Estimated by a model fitted to DFT

{"compound": "Im-3m Li(110) on top of P4_2/n Nb3Si(110)", "method": "surrogate r2SCAN+rVV10", "work of separation [J/m²]": 1.93}
{"compound": "P6_3/mmc Nb2AlC(0001) on top of I4_1/amd MoB(001)", "method": "surrogate r2SCAN+rVV10", "work of separation [J/m²]": 5.7}